Estimates for ideal, clean interfaces

At the surrogate r2SCAN+rVV10 level, grossite CaAl$_4$O$_7$(100)/rhombohedral LaAlO$_3$(0001) shows a work of separation of 2.05 J/m².
According to surrogate r2SCAN+rVV10, hexagonal Tb(10-10)/cubic SrS(100) (remark: this method failed a lab check: work of separation) has a work of separation of 0.69 J/m².
At the surrogate r2SCAN+rVV10 level, trigonal MgI$_2$(0001)/tetragonal MnO$_2$(110) shows a work of separation of 0.3 J/m².
At the surrogate r2SCAN+rVV10 level, cubic AuZn(100)/β-Mo$_2$N(001) shows a work of separation of 3.4 J/m².
According to surrogate r2SCAN+rVV10, hexagonal YCu$_5$(10-10)/tetragonal AgTaF$_6$(001) (remark: this method failed a lab check: work of separation) has a work of separation of 1.71 J/m².
According to surrogate r2SCAN+rVV10, delafossite PtCoO$_2$(01-12)/orthorhombic Y$_4$C$_5$(010) has a work of separation of 2.62 J/m².
According to surrogate r2SCAN+rVV10, orthorhombic Co$_2$Si(100)/η′-Cu$_6$Sn$_5$(001) has a work of separation of 3.41 J/m².
According to surrogate r2SCAN+rVV10, rhombohedral Bi$_4$Se$_3$(0001)/trigonal CaO$_2$H$_2$(0001) (remark: this method failed a lab check: work of separation) has a work of separation of 0.24 J/m².
At the surrogate r2SCAN+rVV10 level, tetragonal TiAl(001)/tetragonal Sn(101) shows a work of separation of 3.38 J/m².
At the surrogate r2SCAN+rVV10 level, L12 ThRh$_3$(110)/cubic AlAs(110) (remark: this method failed a lab check: work of separation) shows a work of separation of 3.46 J/m².
According to surrogate r2SCAN+rVV10, I4/mcm Mo2B(211) on P6/mmm ScB2(10-11) has a work of separation of 4.09 J/m².
According to surrogate r2SCAN+rVV10, hexagonal Zr(10-11)/trigonal Sb$_2$Te(0001) has a work of separation of 2.46 J/m².
According to surrogate r2SCAN+rVV10, Pbam Ru5Si3(010) on Pnma NdBO3(100) (remark: this method failed a lab check: work of separation) has a work of separation of 1.48 J/m².
According to surrogate r2SCAN+rVV10, cubic ScPd$_3$(111)/NaCl-type LiH(100) (remark: this method failed a lab check: work of separation) has a work of separation of 1.18 J/m².
According to surrogate r2SCAN+rVV10, trigonal V$_6$C$_5$(0001)/NaTl-type LiGa(111) has a work of separation of 2.27 J/m².
According to surrogate r2SCAN+rVV10, C40 TaGe₂(101̄0)/cubic Tl₂PtCl₆(110) (remark: this method failed a lab check: work of separation) has a work of separation of 1.8 J/m².